A fitted model's guesses for real and hypothetical materials (not first-principles results).

Calculations on the interface of GaSb0.3125As0.6875 with In0.5Ga0.5As0.125P0.875 on a (001) InP substrate with ML-HSE06+SOC (remark: this method failed a lab check) yield an electron barrier from the first layer into the second layer of 0.14 eV. With ML-r2SCAN+rVV10, we obtain for non-crystalline Si81H12C7 (1.996 g/cm3) (remark: a learned potential made the glass) an energy of formation ΔEf of 0.28 eV per atom. With ML-r2SCAN with HSE06 band edges, we obtain for Sc on Ca's site in Ca4Ta2O9 (P21/c) (in the growth that favours it most) (remark: further charges may be stable) a formation energy with the Fermi level at midgap of -1.42 eV. Calculations on a La-for-Ba substitution in Ba2PoHfO6 (Fm-3m) with an ML model of the study of a defect (r2SCAN+rVV10, against HSE06's band edges, with one trapped carrier's self-interaction removed) (remark: further charges may be stable) yield a ΔEf of the defect at midgap under optimal growth conditions for its formation of 0.76 eV. With ML-DFT-r2SCAN, we obtain for zirconium trialuminide (ZrAl3) (I4/mmm) a bulk resistivity at room temperature of 10.7 uOhm cm. With ML-r2SCAN with HSE06 band edges, we obtain for Al on Si's site in Ra2ZnSi2O7 (P-421m) (remark: further charges may be stable) an E(0/-) - E_VBM of 1.63 eV. With ML-r2SCAN+rVV10 with HSE06 band edges, we obtain for the wurtz-stannite AgCd2GaS4(100)/trigonal SrZn2P2(0001) interface a hole barrier from the film into the substrate of -0.95 eV. With ML-r2SCAN+rVV10 with HSE06 band edges, we obtain for a vanadium-for-Te substitution in Tl2HgSnTe4 (I-42m) (in the growth environment that most promotes this defect) (remark: further charges may be stable) a formation energy with the Fermi level at midgap of 2.67 eV. Calculations on HfGeTe (P4/nmm) with ML-DFT-r2SCAN yield a G of 37.2 GPa. Calculations on Rb2LiLaF6 (R-3m) with ML-DFT-HSE06 yield an ε∞ of 2.12. Calculations on zirconium disulfide monolayer contacted by gold(111) with ML-r2SCAN+rVV10 with HSE06 band edges (remark: this method failed a lab check) yield a Schottky barrier Φn of 0.33 eV. Calculations on La0.9Sr0.1O1.45 on gallium nitride with ML-r2SCAN with hybrid band edges (remark: a learned potential made the glass; this method failed a lab check) yield an electron barrier height of 1.64 eV. Calculations on a dilute Cu solute in Ti (P63/mmc) with ML-DFT-r2SCAN yield a solution enthalpy referenced to the pure solute element of 0.38 eV. With ML-DFT-r2SCAN, we obtain for a neutral missing Na atom in K2NaAu2 (P42/mnm) (sodium-rich environment) a formation energy of 0.75 eV. Calculations on Ca14Ni26Mo9W12 (P4/mmm) with ML-DFT-r2SCAN yield a B0 of 102 GPa. With ML-r2SCAN+rVV10, we obtain for non-crystalline Si21Ag26Ga10S43 (remark: a learned potential made the glass) a density ρ of 4.39 g/cm^3.